{"compound": "glassy Al16Sc27Ta57", "method": "ML-DFT-r2SCAN", "remark": "a learned potential made the glass; the modulus is about 15% above a fully relaxed glass's", "E [GPa]": 105}